Surrogate-model predictions

Calculations on the TmMg(100) [Pm-3m]/HfS2(0001) [P-3m1] interface with ML-r²SCAN+rVV10 (remark: this method failed a lab check: work of separation) yield a work of separation of 2.1 J/m². With ML-r²SCAN+rVV10, we obtain for the Ni3C(11-23) [R-3c]/HfSiS(001) [P4/nmm] interface a work of separation of 1.72 J/m². With ML-r²SCAN+rVV10, we obtain for the Pt2Si(101) [I4/mmm]/NbSe3(001) [P2_1/m] interface a work of separation of 1.09 J/m². With ML-r²SCAN+rVV10, we obtain for the ZnAs(100) [Pbca]/KLaO2(10-14) [R-3m] interface a work of separation of 0.55 J/m².